Estimated by a model fitted to DFT

[surrogate HSE06] polar orthorhombic HfO2, substitutional W on the Hf site immediately neighbouring Sc substituting for Hf: pair binding energy (Sc_Hf(-1) + W_Hf(-1) → Sc_Hf–W_Hf(-2)) = -0.08 eV
[ML-DFT-HSE06] 4H-SiC (space group P63mc), In on C's site next to vanadium (V, which isn't a vacancy) on Si's site (remark: shallow levels aren't counted): transition level above valence band (+2/+1) = 0.59 eV
[surrogate HSE06] alpha-Al2O3 (space group R-3c), first-neighbour pair formed by one C atom in an interstitial position and one Zn atom in place of a host Al atom: binding energy in the neutral charge state = 3.79 eV
[estimated HSE06] β-Si3N4, first-neighbour pair formed by the Lu_Si substitutional defect and one Sn atom in place of a host Si atom (remark: shallow levels aren't counted): (+1/0) level measured from the valence band maximum = 0.25 eV
[ML-HSE06] zinc-blende GaAs (space group F-43m), Cl-on-As substitution directly beside a single In atom replacing Ga: pair binding energy at total charge 0 = 0.42 eV
[ML-predicted HSE06] Hf0.5Zr0.5O2 in hafnia's polar orthorhombic form, with Hf and Zr in alternate (001) planes, Ta on Zr's site next to W on Hf's site: energy gain upon Ta_Zr(+1) + W_Hf(+1) → Ta_Zr–W_Hf(+2) = 0.06 eV
[ML-predicted HSE06 hybrid DFT] diamond cubic Si, substitutional platinum complexed with the vanadium interstitial: association energy for Fermi energy at mid-gap (positive means attraction) = 1.24 eV
[estimated HSE06] bixbyite In2O3, Ga on O's site next to Ti on In's site: complex binding energy for total charge +1 = 0.69 eV
[ML-estimated HSE06] wurtzite ZnO (space group P63mc), complex of boron substituting for zinc and a Cl_i interstitial: binding energy (positive if they attract) (B_Zn(+1) + Cl_i(+1) → B_Zn–Cl_i(+2)) = 0 eV
[ML-estimated HSE06] orthorhombic Si2N2O, chlorine replacing a nitrogen atom next to an extra, interstitial manganese atom: equilibrium binding energy at the conduction band's bottom = 0.07 eV
[ML-HSE06] alpha-quartz SiO2 (space group P3221), single K interstitial adjacent to Cd substituting for Si: energy released by the reaction Cd_Si(-2) + K_i(+1) → Cd_Si–K_i(-1) = 2.57 eV
[ML-HSE06] YOF (space group R-3m), +6 state of the interstitial Te atom, rhombohedral: hopping barrier for long-range diffusion = 3.24 eV
[ML-estimated HSE06] SiGe, ordered as zinc blende (the real alloy is random), nearest-neighbor pair of Pd substituting for Ge and Ga at a Si site: binding energy (positive if they attract) (Fermi level at mid-gap) = 0.3 eV
[ML-estimated HSE06] germanium, O at an interstitial site immediately neighbouring one Na atom in an interstitial position: charge-conserving binding energy for Na_i(+1) + O_i(0) → Na_i–O_i(+1) = 0.37 eV
[ML-predicted HSE06] bixbyite Sc2O3, Fe_Sc substitution paired with an extra, interstitial Fe atom: binding energy (attraction positive) for Fe_Sc(0) + Fe_i(+3) → Fe_Sc–Fe_i(+3) = 0.55 eV
[surrogate HSE06] cubic BAs (space group F-43m), S_As substitutional defect adjacent to interstitial H (remark: shallow levels aren't counted): transition level for +1/0 relative to the VBM = 0.12 eV